Q: What does ML-DFT (r2SCAN) give for the Nb2 S6 W1(001) surface (Cm, #8)?
A: The surface energy is 0.07 J/m2.

Task: estimate the ML-DFT (r2SCAN) result for the In2 N1 Sr4(102) surface (I4$_{1}$/amd, #141).
Answer: workfunction 2.58 eV

Q: What does ML-r2SCAN+rVV10 give for melt-quenched amorphous silicon magnesium lanthanum oxynitride (Mg/(Si+Mg+La) = 0.4, La/(Si+Mg+La) = 0.11, N/(N+O) = 0.15) (remark: a learned potential made the glass)?
A: The density ρ is 3.36 g/cm³.

Q: What does ML-hybrid DFT (HSE06) give for As3 K1 O12 Sn2 (R$\bar{3}$m, #166)?
A: The ε$_{∞}$ is 2.98.

Q: What does ML-r2SCAN with HSE06 band edges give for a film of Ti$_{2}$Ga$_{3}$ on 4H-SiC (0001) (remark: this method failed a lab check)?
A: The E$_{c}$ − E$_{F}$ at the interface is 0.98 eV.

Task: estimate the ML-DFT-PBEsol result for In2 Os1 (Fm$\bar{3}$m, #225).
Answer: compression modulus 126 GPa

Task: estimate the ML-DD-r2SCANH with spin-orbit coupling result for Nb1 O5 V1 (Pmn2$_{1}$, #31).
Answer: estimated band gap 3.88 eV

Q: What does ML-DFT (r2SCAN) give for Ge2 O24 Si1 Zr9 (P1, #1) (remark: without LO-TO splitting)?
A: The highest phonon wavenumber at q = 0 (without LO–TO splitting) is 873 cm-1.

Q: What does ML-r2SCAN and HSE06 give for Sb2Te2Pd2S9O3 (P-1)?
A: The total (electronic + ionic) dielectric constant is 14.4.

Task: estimate the ML-r2SCAN+rVV10 result for melt-quenched amorphous Zn$_{0.47}$Si$_{0.45}$Sr$_{0.08}$O$_{1.45}$ (remark: a learned potential made the glass).
Answer: density ρ 3.77 g/cm³

Task: estimate the ML-r2SCAN+rVV10 result for melt-quenched amorphous gallium titanium oxynitride (Ti/(Ga+Ti) = 0.04, N/(N+O) = 0.48) (remark: a learned potential made the glass).
Answer: density ρ 5.26 g/cm³

Task: estimate the ML-r2SCAN+rVV10 result for bismuth (0001) deposited on TaN-terminated ditantalum nitride ($\bar{1}$2$\bar{1}$1) (remark: this method failed a lab check).
Answer: work of separation W$_{sep}$ 1.52 J/m2